Estimates, from a fitted model

# ML-estimated enthalpy of formation [eV/atom]; ML-estimated thermal conductivity λ [W/(m K)]; ML-estimated Debye temperature Θ_D [kelvin]
Ag2Br6In4S6Tc: -0.70 0.72 164
Pnma O4P2Sr: -2.6 2.56 362
O7Y2Zr2: -3.8 2.21 582
H4Na2Ni: -0.22 3.49 395
O3PbW: -1.7 5.9 301
GaAg4: -0.02 78 206
W5Zr2: -0.04 52 335
IO4Y: -1.9 1.90 326